Surrogate-model predictions

[estimated HSE06] 4H-SiC, Cu_Si with a neighbouring V_Si carrying total charge +1: rate-limiting migration barrier = 4 eV
[ML-r2SCAN] Au in Fm-3m, H on Au moving with a neighbouring V_Au, fcc: kinetic barrier to long-range diffusion = 0.32 eV